* Ba₅OS₄ (I4): ML-r²SCAN+SOC valence spin splitting 0.02 meV
* Cs₃AuS₂ (R-3c): ML-r²SCAN+SOC valence spin splitting 0.00 meV
* C₇H₁₅SO₃ (Cmce): ML-r²SCAN+SOC valence spin splitting 0.00 meV
* C10H20CaN10O10 (P-1): ML-r²SCAN+SOC valence spin splitting 0.00 meV
* C9H9Cl3Ge2O3 (P-1): ML-r²SCAN+SOC valence spin splitting 0.00 meV
* AcAgSnSe₃ (P2₁/m): ML-r²SCAN+SOC valence spin splitting 0.00 meV
* CsLiTlF₃ (P2₁/m): ML-r²SCAN+SOC valence spin splitting 0.00 meV
* BaSrCd₂S₄O₁₆ (P-1): ML-r²SCAN+SOC valence spin splitting 0.00 meV
* Rb₂SeO₄ (rubidium selenate) (Pnma): ML-r²SCAN+SOC valence spin splitting 0.00 meV
* RbAtBr₂ (R-3m): ML-r²SCAN+SOC valence spin splitting 0.00 meV
* GaTi₂VO₈ (Pmma): ML-r²SCAN+SOC valence spin splitting 0.00 meV
* O₁₂H₅Cl₅ (Pbam): ML-r²SCAN+SOC valence spin splitting 0.00 meV